Estimates, from a fitted model

# ML-estimated hardness [GPa]
Cr3Mo7 | 3.69
AgLaS3Sr | 2.14
ordered Zn0.5Hg0.5S | 1.37
B0.825Ga0.275Rh | 11.4
Ir2O7Sc2 | 14.0
AsO5S | 3.68
BaCuLuSe3 | 2.31
N5PrTa4 (#225) | 20.8
Zr0.92Hf0.08C0.96 | 25.3
Pb2S3Tb2Te2 | 1.32
Ru0.94Pd0.06S2 | 17.0
BCeIr3 | 8.9
S2SeV8 | 7.9
Ca5NbN5 | 6.9
TaZn4 | 4.22
ZrTa4C4.3N0.7 | 22.8